Estimated by a model fitted to DFT

formula & method & interfacial work of separation [J m-2] \\
\hline
Fm-3m Ar(110) on Cmc21 Ca3Ti2O7(110) & ML-predicted r²SCAN+rVV10 & 0.15 \\
Im-3m Li(110) on Immm Nb3B4(101) & ML-predicted r²SCAN+rVV10 & 2.61 \\